Ni4O(PO4)2 (P-1) by ML-r2SCAN and HSE06 => ion-clamped dielectric constant 3.3
Si0.8125Ge0.1875/Ge0.9375Sn0.0625 on Si0.375Ge0.625(001) by ML-HSE06 with spin–orbit coupling (remark: this method failed a lab check) => band offset VBM(Si0.8125Ge0.1875) − VBM(Ge0.9375Sn0.0625) -0.8 eV
Sb on GaSb(110) by ML-r2SCAN => interfacial energy per unit area (γ_int) 0.5 J m-2
(0001) Gd2SiI2 surface (R-3m) by ML-r2SCAN+rVV10 => ionization potential (IP) 4.8 eV
CZGS (Cu2ZnGeS4) (Pmn21), N(S) center, growth conditions giving the lowest defect formation energy by ML-r2SCAN with HSE06 band edges (remark: further charges may be stable) => E_form (EF at midgap) 2.2 eV
C3H9NO3S (P212121) by ML-r2SCAN+U => conduction-band effective mass 1.5 m_0
cadmium telluride (CdTe) (Pnma), paired Cd-on-Te and Te-on-Cd antisites, charge: 0 by ML-r2SCAN+rVV10 => site-exchange energy for two neighboring atoms 3.2 eV
interface of Sr0.5Pb0.5TiO3 with lanthanum scandate (substrate: La0.5Bi0.5In0.5Y0.5O3(001)) by an ML model of a dielectric-dependent hybrid with spin–orbit coupling (remark: this method failed a lab check) => band offset VBM(Sr0.5Pb0.5TiO3) − VBM(LaScO3) 0.9 eV
BaPtCl4F2 (P42/mcm) by ML-r2SCAN => ε_elec from r2SCAN 3.3
I4/mmm In(101) on R-3m CuFeO2(01-12) by ML-r2SCAN+rVV10 with HSE06 band edges (remark: this method failed a lab check) => ΦBn 0.7 eV
LiLa(SeO4)2·H2O (P3221) by ML-r2SCAN => hole effective mass mh* 11 m_0
Nb0.7Ti0.3O2.35 on gallium nitride by ML-r2SCAN with hybrid band edges (remark: a learned potential made the glass; this method failed a lab check) => CBO (Nb0.7Ti0.3O2.35 minus GaN) 0.7 eV
Co3Cr(PO4)4 (Pm) by ML-r2SCAN+U => hole effective mass mh* 6 m_0
lanthanum oxychloride (001) (matlockite structure) with a palladium(001) overlayer by ML-r2SCAN+rVV10 (remark: this method failed a lab check) => W_sep 0.8 J m-2
CaPtSe2 (P2/m) by ML-r2SCAN => predicted energy band gap 0.5 eV
interface of In0.5Al0.125Ga0.375As0.6875P0.3125 with indium phosphide (substrate: InAs(001)) by ML-HSE06 with spin–orbit coupling (remark: this method failed a lab check) => band offset VBM(In0.5Al0.125Ga0.375As0.6875P0.3125) − VBM(InP) 0.3 eV